Rough figures, taken from calculations and perturbed at random

The Si_Al–V_Al center in theta-Al₂O₃ (C2/m, No. 12) was studied in approximate HSE (remark: the host may rearrange around Si_Al–v_Al(-1)), where its (−1/−2) charge transition level above the VBM equals 1.85 eV.

Within approximate HSE, the Lu_Hf–Ti_Hf center in m-HfO₂ is found to have a (−1/−2) charge transition level above the VBM of 4.1 eV.

A defect pair of Sc substituting for Si and vanadium substituting for Si in 4H-SiC (P6₃mc, No. 186) was studied in approximate HSE, where its (−1/−2) charge transition level above the VBM equals 2.63 eV.

Within approximate HSE, the F_O–Si_Hf center in HfZrO₄ (Pc, No. 7) (compositionally ordered alloy) is found to have a (+1/−1) charge transition level above the VBM of 4.78 eV.

The V_O–V_O center in wurtzite BeO was studied in approximate HSE (remark: v_O–v_O(+4) may not be converged), where its binding energy E_b for (V_O–V_O)•••• formed from V_O•• + V_O•• (energy cost of separating the pair) equals -2.2 eV.

Within approximate HSE, the Fᵢ–Fᵢ center in bixbyite In₂O₃ (Ia3̄, No. 206) (remark: F_i–F_i(0) can rearrange into a lower defect; F_i–F_i can rearrange into a lower defect; F_i can rearrange into a lower defect) is found to have a binding energy E_b for (Fᵢ–Fᵢ)× formed from Fᵢ× + Fᵢ× (energy cost of separating the pair) of 0.17 eV.

Ag_Si in diamond cubic Si (Fd3̄m, No. 227) was studied in approximate HSE, where its (−1/−2) charge transition level above the VBM equals 1.07 eV.

Within approximate HSE, the F_O–V_O center in rutile GeO₂ (P4₂/mnm, No. 136) is found to have a binding energy E_b for neutral defects (energy cost of separating the pair) of 0.61 eV.

Hfᵢ diffusion in orthorhombic YF₃ (doubly positive) was studied in approximate HSE (remark: At the highest saddle the closed shell isn't the lowest electronic state), where its migration barrier along [0 1 0] equals 0.93 eV.

Within approximate HSE, the C_N–P_Si center in β-Si₃N₄ is found to have a binding energy E_b for (C_N–P_Si)′′ formed from C_N′ + P_Si′ (energy cost of separating the pair) of -0.11 eV.

The B_Si–V_Si center in zinc-blende SiGe (compositionally ordered alloy) was studied in approximate HSE (remark: B_Si–v_Si can rearrange into a lower defect; B_Si(-1) can rearrange into a lower defect), where its binding energy E_b for (B_Si–V_Si)′′ formed from B_Si′ + V_Si′ (energy cost of separating the pair) equals -0.04 eV.

The Si_Ga–V_Ga center in InGaZnO₄ (P2/m, No. 10) (compositionally ordered alloy) was studied in approximate HSE (remark: the host may rearrange around Si_Ga–v_Ga(+1); Si_Ga–v_Ga can rearrange into a lower defect), where its (+1/−2) charge transition level above the VBM equals 1.13 eV.

Within approximate HSE, Fe on Ga's site next to S on O's site in β-Ga2O3 (C2/m) is found to have a binding energy E_b for neutral defects (energy cost of separating the pair) of -0.35 eV.

Within approximate r²SCAN, Tiᵢ diffusion in zinc-blende ZnTe (singly positive, unpaired electrons: 3) is found to have a migration energy (E_m) for three-dimensional transport of 1.88 eV.

The Be_Ga–S_N center in hexagonal GaN was studied in approximate HSE, where its binding energy E_b for (Be_Ga–S_N)× formed from Be_Ga′ + S_N• (energy cost of separating the pair) equals 1.1 eV.

The F_O–Hf_Si center in alpha-quartz SiO₂ was studied in approximate HSE, where its binding energy E_b for Fermi energy at the valence band edge (energy cost of separating the pair) equals 0.74 eV.